Estimates from a network trained on simulations (not simulated directly)

## amorphous Al$_{0.61}$Si$_{0.39}$O$_x$N$_y$ (N/(N+O) = 0.11)
ML-r2SCAN+rVV10 results
remark: a learned potential made the glass
formation energy: -2.85 eV/atom

## amorphous Zr$_{0.88}$Ta$_{0.12}$O$_{2.06}$
ML-r2SCAN+rVV10 results
remark: a learned potential made the glass
formation energy: -3.58 eV/atom